Task: estimate the ML-DFT (r2SCAN) result for PdAuBa6 (R3).
Answer: plasma frequency ω_p 1.62 eV